Output of a DFT surrogate for known or invented materials (not first-principles results).

- TaNiAs (space group No. 62): ML-r2SCAN meta-GGA hyperbolic window width 0.000 eV
- Ca2MgBi3Al4 (space group No. 115): ML-r2SCAN meta-GGA hyperbolic window width 0.176 eV
- La6FeNiGa2 (space group No. 71): ML-r2SCAN meta-GGA hyperbolic window width 0.000 eV
- SrScAu2Si2 (space group No. 164): ML-r2SCAN+rVV10 hyperbolic window width 0.000 eV
- TiScZr2C (space group No. 123): ML-r2SCAN meta-GGA hyperbolic window width 0.000 eV
- Al7Ga2CuRh2 (space group No. 123): ML-r2SCAN meta-GGA hyperbolic window width 0.000 eV
- Ba2ZrZn4Ga3Ag6 (space group No. 12): ML-r2SCAN meta-GGA hyperbolic window width 0.000 eV
- Ge2Bi5 (space group Pmmn): ML-r2SCAN+rVV10 hyperbolic window width 0.000 eV
- ZrPd4In3 (space group No. 123): ML-r2SCAN meta-GGA hyperbolic window width 0.000 eV
- Ti3Ni4P4 (space group No. 71): ML-r2SCAN meta-GGA hyperbolic window width 0.000 eV
- PdCr2Se4 (space group C2/m): ML-r2SCAN meta-GGA hyperbolic window width 0.000 eV
- La2Co4ZnGe3 (space group No. 115): ML-r2SCAN meta-GGA hyperbolic window width 0.000 eV
- Pd2ZnFe3 (space group P4/mmm): ML-r2SCAN meta-GGA hyperbolic window width 0.000 eV
- HfZr2Rh2ZnAl3 (space group No. 174): ML-r2SCAN meta-GGA hyperbolic window width 0.077 eV
- Sr6PtAg2 (space group No. 156): ML-r2SCAN meta-GGA hyperbolic window width 0.000 eV
- Sr3Ag2Ge3 (space group No. 63): ML-r2SCAN meta-GGA hyperbolic window width 0.016 eV
- CuSnTe (space group No. 2): ML-r2SCAN+rVV10 hyperbolic window width 0.000 eV
- TaPd3Ag2 (space group Cmmm): ML-r2SCAN meta-GGA hyperbolic window width 0.000 eV
- SrRh3 (space group No. 147): ML-r2SCAN meta-GGA hyperbolic window width 0.000 eV
- ZrMoMn (space group No. 74): ML-r2SCAN meta-GGA hyperbolic window width 0.000 eV
- La6Eu9Hf4Zr6Sn5 (space group No. 6): ML-r2SCAN meta-GGA hyperbolic window width 0.000 eV
- NaLa4Ni3B6C5 (space group No. 12): ML-r2SCAN meta-GGA hyperbolic window width 0.000 eV
- Li2Co8Ge (space group No. 11): ML-r2SCAN meta-GGA hyperbolic window width 0.000 eV
- Sc6Ta9Ti5Si10 (space group P-42m): ML-r2SCAN meta-GGA hyperbolic window width 0.000 eV
- LaPtGe3 (space group I-4m2): ML-r2SCAN meta-GGA hyperbolic window width 0.000 eV
- Ba3Mg2Ge4 (space group C2/m): ML-r2SCAN meta-GGA hyperbolic window width 0.000 eV
- ScZnSi30Pd16Rh16 (space group Cm): ML-r2SCAN meta-GGA hyperbolic window width 0.000 eV
- MnNi4Ca3 (space group No. 166): ML-r2SCAN meta-GGA hyperbolic window width 0.000 eV
- LaSc2Ga10NiAg4 (space group R3): ML-r2SCAN meta-GGA hyperbolic window width 0.000 eV
- Sc3Sn2SeS7 (space group No. 71): ML-r2SCAN meta-GGA hyperbolic window width 0.231 eV
- GaCaRh (space group No. 63): ML-r2SCAN meta-GGA hyperbolic window width 0.000 eV
- Ca4ScAs3 (space group P63/mmc): ML-r2SCAN+rVV10 hyperbolic window width 0.054 eV